Estimates for ideal, clean interfaces

## SnO<sub>2</sub>(100) (P4<sub>2</sub>/mnm)/PbTe(100) (Fm-3m) junction
surrogate r²SCAN+rVV10 results
work of interfacial separation: 0.45 J/m2

## Nb<sub>5</sub>Ge<sub>3</sub>(211) (I4/mcm)/Ca<sub>2</sub>PI(0001) (R-3m) junction
surrogate r²SCAN+rVV10 results
remark: this method failed a lab check: work of separation
work of interfacial separation: 0.73 J/m2

## HoTl(110) (Pm-3m)/BaCu<sub>2</sub>O<sub>2</sub>(101) (I4<sub>1</sub>/amd) junction
surrogate r²SCAN+rVV10 results
remark: this method failed a lab check: work of separation
work of interfacial separation: 2.03 J/m2

## Ag(100) (Fm-3m)/BiVO<sub>4</sub>(010) (C2/c) junction
surrogate r²SCAN+rVV10 results
remark: this method failed a lab check: work of separation
work of interfacial separation: 0.85 J/m2

## TiAl(101) bonded to LiCl(001) (rock salt type)
surrogate r²SCAN+rVV10 results
remark: this method failed a lab check: a work of adhesion's change between two substrates
work of separation (WoS): 0.37 J/m2

## Si(100) (Fd-3m)/PbF<sub>4</sub>(001) (I4/mmm) junction
surrogate r²SCAN+rVV10 results
work of interfacial separation: 4.02 J/m2

## TiNiSn(100) (F-43m)/CaHBr(001) (P4/nmm) junction
surrogate r²SCAN+rVV10 results
work of interfacial separation: 0.37 J/m2

## Nb<sub>4</sub>AlC<sub>3</sub>(0001) (P6<sub>3</sub>/mmc)/BaTe(100) (Fm-3m) junction
surrogate r²SCAN+rVV10 results
remark: this method failed a lab check: work of separation
work of interfacial separation: 1.19 J/m2